Estimated by a model fitted to DFT

| formula | method | remark | interfacial work of separation [J/m^2] |
|---|---|---|---|
| tetragonal NbAs(001)/cubic TiRe(110) stack | estimated r2SCAN+rVV10 | - | 4.9 |
| hexagonal NbAu$_2$(10$\bar{1}$0)/rhombohedral CaGa$_2$As$_2$(10$\bar{1}$4) stack | estimated r2SCAN+rVV10 | this method failed a lab check: work of separation | 2.52 |
| orthorhombic ZrSi$_2$(010)/orthorhombic Ca$_3$SiO(100) stack | estimated r2SCAN+rVV10 | this method failed a lab check: work of separation | 1.46 |
| rhombohedral Ti$_5$Al$_2$C$_3$(0001)/cubic HfMo$_2$(110) stack | estimated r2SCAN+rVV10 | - | 3.98 |
| Pm-3m Ti3AlN(100) on Pn-3m Ag2O(100) | estimated r2SCAN+rVV10 | this method failed a lab check: work of separation | 4.44 |
| Mo(110)/VC(001) (rock salt type) | estimated r2SCAN+rVV10 | this method has passed no lab check, and failed one on pairs that react | 4.14 |
| tetragonal Mo$_2$B(001)/hexagonal Zr$_5$Si$_3$(10$\bar{1}$0) stack | estimated r2SCAN+rVV10 | - | 4.62 |
| cubic NiMnSb(111)/hexagonal Ho(0001) stack | estimated r2SCAN+rVV10 | - | 2.85 |
| Pt(111)/Li$_3$PO$_4$(010) (lithiophosphate type) | estimated r2SCAN+rVV10 | this method failed a lab check: a work of adhesion's change between two substrates | 0.75 |
| tetragonal NbAs(001)/monoclinic Ga$_2$S$_3$(010) stack | estimated r2SCAN+rVV10 | this method failed a lab check: work of separation | 1.86 |
| trigonal Ni$_2$In$_3$(01$\bar{1}$1)/rhombohedral CuRhO$_2$(01$\bar{1}$2) stack | estimated r2SCAN+rVV10 | this method failed a lab check: work of separation | 1.84 |
| orthorhombic PtGe(001)/cubic Al(100) stack | estimated r2SCAN+rVV10 | - | 2.15 |